Task: estimate the ML-r²SCAN result for a Tm₂Rh₂Si(010) slab (space group No. 15).
Answer: surface energy 1.54 J/m²

Q: What does ML-r²SCAN give for a BaIn(100) slab (space group No. 139)?
A: The surface energy is 0.56 J/m².

Q: What does ML-r²SCAN give for a Ca₂OsC(0001) slab (space group No. 194)?
A: The surface energy is 0.54 J/m².

Task: estimate the ML-r2SCAN+rVV10 result for a CdSn₂ZnSe₄(001) slab (space group No. 82).
Answer: surface energy 0.36 J/m²

Task: estimate the ML-r²SCAN result for a Ca₂LuInSe₄(010) slab (space group No. 65).
Answer: surface energy 0.32 J/m²

Task: estimate the ML-r²SCAN result for a RhVC₂(110) slab (space group No. 123).
Answer: surface energy 1.13 J/m²

Q: What does ML-r²SCAN give for a K₂PtO₃(101̄0) slab (space group No. 193)?
A: The surface energy is 0.62 J/m².

Task: estimate the ML-r²SCAN result for an Y₃Ga₂(201) slab (space group No. 127).
Answer: surface energy 1.19 J/m²

Q: What does ML-r²SCAN give for the (10-12) surface of CaIn3Ge4 (space group P3)?
A: The surface energy is 0.56 J/m².

Task: estimate the ML-r²SCAN result for a BaYRh₄(110) slab (space group No. 216).
Answer: surface energy 1.34 J/m²

Task: estimate the ML-r²SCAN result for the (111) surface of Mg13Al14 (space group Im-3m).
Answer: surface energy 0.74 J/m²

Task: estimate the ML-r2SCAN+U+rVV10 result for the (100) surface of VS[BS2F(SH)] (space group P212121).
Answer: surface energy 0.19 J/m²